Machine-learning estimates for materials that may not exist (not first-principles results)

ML-r2SCAN+rVV10 with HSE06 band edges gives CdTe(110) [F4̄3m] with an AlGaAs₂(100) [P4̄m2] [zincblende (110)] overlayer a valence offset (film less substrate) of 0.3 eV. ML-HSE06+SOC predicts that the interface of GaSb with Hg₀.₃₇₅Zn₀.₆₂₅S₀.₅Te₀.₅ on GaAs(001) (remark: this method failed a lab check) has an electron barrier from the first layer into the second of -0.4 eV. ML-r²SCAN gives BaSrYSbO6 (F-43m) an electronic permittivity of 3.8. ML-r²SCAN gives AuCdZnGe₂ (No. 119) an estimated band gap of 0.0 eV. ML-r2SCAN+rVV10 predicts that I4/mmm Sr2TiO4(001) on I-42d CuBS2(110) (remark: this method failed a lab check) has a work of separation of 0.4 J/m². ML-r²SCAN predicts that Rb2CaHg2O4 (C2/m) has a hole mass of 3 m_e. ML-r2SCAN with HSE06 band edges gives LaB6 on diamond(110) (remark: this method failed a lab check) an electron barrier of 4.3 eV. ML-r2SCAN with HSE06 band edges gives the point defect Nb_Mo in double perovskite Ba₂ZnMoO₆ (remark: further charges may be stable) a transition level above valence band (0/-1) of 0.7 eV. ML-r²SCAN gives YSc3Fe6Au2 (R-3m) a plasma frequency of 2.9 eV. ML-r²SCAN predicts that Al and Ag on each other's sites in Nd2Ag2Al (C2/c) (charge: 0) has an energy to exchange two nearby atoms of 0.3 eV. an ML model of the study of adsorption in HSE06+D4 (starting from r2SCAN's structures) predicts that CoIr₂ (110) (No. 71) has an adsorption energy of CO by HSE06+D4 of -2.3 eV. ML-r²SCAN gives Ti₈SbSi₁₅O₄₇F (No. 1) a mean electron mass of 25 electron masses. ML-DD-RSH-CAM gives the point defect Cs_Bi in Cs₃AcBi₂O₆ (No. 164) (remark: further charges may be stable) a transition level above valence band (+1/0) of 1.8 eV. ML-PBEsol+U, on the structure from r2SCAN predicts that MgCaTe₂ (No. 122) has an electronic permittivity of 4.6. ML-r²SCAN predicts that Y₃AgMg (No. 74) has an estimated band gap of 0.0 eV. ML-r2SCAN+U gives KV₆O₈(PO₄) (No. 142) a shear modulus of 60 GPa. ML-r²SCAN predicts that NaCaLaScB₄Pd₄ (No. 139) has an energy of formation of -0.6 eV per atom. ML-r²SCAN predicts that KSbP₂S₇ (110) (No. 5) (from the bulk band edges) has an ionization potential of 5.8 eV. ML-r²SCAN gives SbBO₃ (No. 166) a bulk modulus of 31 GPa. ML-r2SCAN+rVV10 with HSE06 band edges predicts that the GaTe monolayer/TiN(110) interface (remark: this method failed a lab check) has an electron barrier of 0.4 eV. ML-r2SCAN with HSE06 band edges predicts that the Si(111)–La₃Se₄ interface, with segregated P (remark: this method failed a lab check) has an electron barrier of 0.2 eV. ML-HSE06+SOC gives the interface of In₀.₁₂₅Al₀.₈₇₅As₀.₅₆₂₅Sb₀.₄₃₇₅ with InP on InP(001) (remark: this method failed a lab check) an electron barrier from the first layer into the second of -0.6 eV. ML-r²SCAN predicts that amorphous SiO2/HfO2 with an oxide layer of 50% Al and 50% Lu, at 10.9×10¹⁴ cations/cm² (remark: a learned potential made the glass; this method failed a lab check; the HfO2 is largely crystalline) has a threshold shift of -0.09 V. ML-HSE06 with spin-orbit coupling where it matters, averaged at 300 K, over all directions predicts that Zn₂AlFeO₅ (No. 194) (carriers: holes) has a mean hole mass in HSE06 of 2.9 mₑ. ML-GGA-PBEsol gives Cu₄Au₅In (110) (No. 123) a surface energy of 1.1 J/m². ML-r²SCAN gives YSc₂As₃ (No. 71) an energy of formation of -1.7 eV per atom. ML-r²SCAN predicts that crystalline V₃MoC₄ in contact with HfO₂, interfacial oxygen 7 nm⁻² (remark: a learned potential made the glass) has a unrelaxed work of separation of 2.9 J/m². ML-r2SCAN+rVV10 predicts that Rb₈Hg₂In₅VTe₁₆ (No. 111) has an energy of formation of -0.8 eV per atom. ML-r²SCAN predicts that Ta₄AgIn (No. 10) has a shear modulus of 54 GPa. ML-HSE06+SOC gives the interface of In₀.₅₆₂₅Ga₀.₄₃₇₅As₀.₅P₀.₅ with InAlAs (In content 81.25%) on Ge(110) (remark: this method failed a lab check) a hole barrier from the first layer into the second of -0.3 eV. ML-HSE predicts that Mg₉Sc₃N₄ (No. 166) has an estimated band gap of 0.0 eV. ML-r²SCAN gives Cs₄Li₂Ru₃F₁₈ (No. 36) (at a temperature of 300 K) an isotopically pure lattice thermal conductivity of 0.6 W/(m K).